Surrogate-model predictions

According to ML-predicted r2SCAN+rVV10, a film of hexagonal Hf2S (0001) on SiO2 (101) [P4_12_12] (remark: this method failed a lab check: work of separation) has a work of separation of 3.04 J m-2.